Estimates for ideal, clean interfaces

Crystal  Theory  Remark  Result
Zr₂Ni(110)/potassium fluoride (100)  ML-estimated r2SCAN+rVV10  this method failed a lab check: work of separation  separation work 0.86 J m-2
Fm-3m YP(100) on I41md NbAs(103)  ML-estimated r2SCAN+rVV10  -  separation work 1.02 J m-2
P6/mmm YCu5(10-10) on P63/mmc Lu(0001)  ML-estimated r2SCAN+rVV10  -  separation work 3.23 J m-2
thulium(0001)/zirconium dodecaboride (111)  ML-estimated r2SCAN+rVV10  -  separation work 4.91 J m-2
hexagonal zinc sulfide (101̄0) [4H polytype]/aluminum niobate (001)  ML-estimated r2SCAN+rVV10  -  separation work 0.52 J m-2
strontium(101̄0)/wurtzite copper(I) iodide (101̄0)  ML-estimated r2SCAN+rVV10  this method failed a lab check: work of separation  separation work 1.08 J m-2
hexagonal boron nitride (0001)/thorium tetrachloride (100)  ML-estimated r2SCAN+rVV10  -  separation work 0.16 J m-2
silver(110)/Cu₂HgSiS₄(010)  ML-estimated r2SCAN+rVV10  this method failed a lab check: work of separation  separation work 0.83 J m-2
Li(110) on LiTaO3(10−10) (lithium niobate structure)  ML-estimated r2SCAN+rVV10  this method failed a lab check: a work of adhesion's change between two substrates  ideal work of separation (W_sep) 1.49 J m-2
silver(100)/HoAuSn(110)  ML-estimated r2SCAN+rVV10  this method failed a lab check: work of separation  separation work 1.91 J m-2
Ba(110) on N-ended Ta2N(−12−11) (ε-Fe2N structure)  ML-estimated r2SCAN+rVV10  this method has passed no lab check, and failed one on pairs that react  ideal work of separation (W_sep) 1.75 J m-2
iridium oxide (100)/lutetium orthovanadate (100)  ML-estimated r2SCAN+rVV10  this method failed a lab check: work of separation  separation work 1.01 J m-2
barium(110)/zinc metatitanate (0001)  ML-estimated r2SCAN+rVV10  this method failed a lab check: a work of adhesion's change between two substrates  ideal work of separation (W_sep) 1.76 J m-2
tantalum triselenide (102̄)/CsS(101)  ML-estimated r2SCAN+rVV10  this method failed a lab check: work of separation  separation work 0.36 J m-2
I41md NbAs(001) on Fm-3m Na2O(111)  ML-estimated r2SCAN+rVV10  this method failed a lab check: work of separation  separation work 1.58 J m-2
rubidium chloride (100)/KErTe₂(101̄4)  ML-estimated r2SCAN+rVV10  -  separation work 0.47 J m-2
pentatantalum trisilicide (101)/ditantalum boride (211)  ML-estimated r2SCAN+rVV10  -  separation work 4.69 J m-2
lanthanum dihydride (110)/Al₅C₃N(0001)  ML-estimated r2SCAN+rVV10  this method failed a lab check: work of separation  separation work 1.04 J m-2
Cmcm ScSi(010) on Ibam Ti6Ge5(011)  ML-estimated r2SCAN+rVV10  -  separation work 2.18 J m-2
Fd-3m TiW(100) [bcc (100)] on Fm-3m LaP(100)  ML-estimated r2SCAN+rVV10  this method failed a lab check: work of separation  separation work 2.71 J m-2
molybdenum(110)/calcium pyrovanadate (001)  ML-estimated r2SCAN+rVV10  this method failed a lab check: work of separation  separation work 1.85 J m-2
TiRu(100)/rubidium iodate (112̄0)  ML-estimated r2SCAN+rVV10  this method failed a lab check: work of separation  separation work 4.93 J m-2
NdCd(111)/body-centered cubic tungsten(111)  ML-estimated r2SCAN+rVV10  -  separation work 3.37 J m-2
F-43m VFeSb(110) on P-4m2 InGaP2(100) [zincblende (110)]  ML-estimated r2SCAN+rVV10  -  separation work 2.71 J m-2